Estimated by a model fitted to DFT

formula  symmetry  system  theory  result
c-elemental silicon  -  complex of Li at an interstitial site and Te on a lattice site  ML-hybrid DFT (HSE06)  binding energy (positive if they attract) (between neutral defects) 0.43 eV
wurtzite gallium mononitride  No. 186  complex of substitutional Ti on the Ga site and substitutional Ti on the Ga site  ML-estimated hybrid DFT (HSE06)  binding energy (positive if they attract) (Ti_Ga(0) + Ti_Ga(+1) → Ti_Ga–Ti_Ga(+1)) 0.23 eV
baddeleyite (zirconium oxide)  -  complex of substitutional Sr on the Zr site and substitutional In on the Zr site  estimated hybrid DFT (HSE06)  binding energy (positive if they attract) (In_Zr(-1) + Sr_Zr(0) → In_Zr–Sr_Zr(-1)) 0.7 eV
4H-SiC  P63mc  B on Si's site next to interstitial Cu  ML-estimated hybrid DFT (HSE06)  binding energy (positive if they attract) (between neutral defects) 3.9 eV
tetragonal strontium titanium oxide  No. 140  complex of substitutional N on the O site and substitutional Ga on the O site  ML-estimated hybrid DFT (HSE06)  binding energy (positive if they attract) (Ga_O(+1) + N_O(-1) → Ga_O–N_O(0)) 0.83 eV
corundum (aluminium oxide)  -  complex of Fe at an interstitial site and substitutional Ca on the Al site  surrogate hybrid DFT (HSE06)  binding energy (positive if they attract) (Ca_Al(-1) + Fe_i(0) → Ca_Al–Fe_i(-1)) 0.33 eV
baddeleyite-type hafnium dioxide  -  complex of Fe at an interstitial site and substitutional Y on the Hf site  ML-predicted hybrid DFT (HSE06)  binding energy (positive if they attract) (Y_Hf(-1) + Fe_i(+2) → Y_Hf–Fe_i(+1)) 0.7 eV
ordered Hf₀.₅Zr₀.₅O₂  No. 7  complex of substitutional Li on the Hf site and substitutional Ca on the Hf site, alloy with ordered site occupancy  ML-predicted hybrid DFT (HSE06)  binding energy (positive if they attract) (Ca_Hf(-2) + Li_Hf(0) → Ca_Hf–Li_Hf(-2)) 0.93 eV